Crystal, Method, Remark, Ec − EF at the interface [eV]
Ir(111) on top of KN3(001), ML-r²SCAN+rVV10 with HSE06 band edges, this method failed a lab check, 3.48